Properties predicted by machine learning for possibly hypothetical materials (not simulated directly):

| Compound | Symmetry | System | Method | Work function [eV] |
|---|---|---|---|---|
| ScAgGe(11-20) slab | P-62m, No. 189 | - | ML-DFT (PBEsol) | 4.07 |
| Ag2Te | P4212 | (001) surface | ML-r2SCAN+rVV10 | 4.95 |